| compound | space group | case | theory | remark | result |
|---|---|---|---|---|---|
| AsCs3F2O3 | Fmm2 | - | ML-DFT-r2SCAN | - | effective mass (holes) 10.0 m0 |
| MgAl2S4 | I-4 | at 300 K | ML-r2SCAN+rVV10 | - | lattice thermal conductivity κ_l in the absence of isotopic disorder 12.4 W/m·K |
| cubic ZrRu(111) on top of orthorhombic Ba2ZnSb2(010) | - | - | ML-r2SCAN+rVV10 | this method failed a lab check | ideal work of separation (W_sep) 1.85 J m⁻² |
| Ir contact to ZnO(000-1) | - | - | ML-r2SCAN with HSE06 band edges | this method failed a lab check | Schottky barrier to the conduction band 0.10 eV |
| BeOsBr6 (beryllium osmium bromide) | P-1 | - | ML-r2SCAN+rVV10 | - | average electron effective mass 7.6 m0 |
| La3Ag4Si4 (lanthanum silver silicide) | Immm | (010)-oriented surface | ML-DFT-r2SCAN | - | work function φ 3.73 eV |
| Cs7Zr3Cu2Cl21 (cesium zirconium copper chloride) | Pnna | (101)-oriented surface | ML-r2SCAN+rVV10 | - | surface energy 0.24 J m⁻² |
| Mn3Pd4Zn | I4/mmm | Pd and Mn on each other's sites, charge: 0 | ML-DFT-r2SCAN | - | site-exchange energy for two neighboring atoms 0.42 eV |
| single-layer MoSi2N4/Bi(0001) | - | - | ML-r2SCAN+rVV10 | - | unrelaxed W_sep 0.24 J m⁻² |
| NpMn2Si2 (neptunium manganese silicide) | I4/mmm | - | ML-DFT-r2SCAN | - | predicted energy band gap 0.00 eV |
| Hf | P63/mmc | dilute W solute | ML-DFT-r2SCAN | - | E_sol relative to the pure solute element 1.38 eV |
| amorphous calcium boron oxynitride (Ca0.89B0.11O0.978N0.051) | - | - | ML-r2SCAN+rVV10 | a learned potential made the glass | energy of formation from the elements -2.91 eV per atom |
| In2SSi | Cmcm | (001)-oriented surface | ML-DFT-r2SCAN | - | work function φ 4.36 eV |
| Ta | Im-3m | dilute Sn solute | ML-DFT-r2SCAN | - | E_sol relative to the pure solute element -0.36 eV |
| Ba2Hf7O16 (barium hafnium oxide) | R-3 | (01-12)-oriented surface | ML-DFT-r2SCAN | - | adsorption energy E_ads of Cl at the r2SCAN level -0.18 eV |
| Mg6GeO8 | Fm-3m | Al on Ge's site | ML-DFT-HSE06 | further charges may be stable | (0/−1) charge transition level above the VBM 0.93 eV |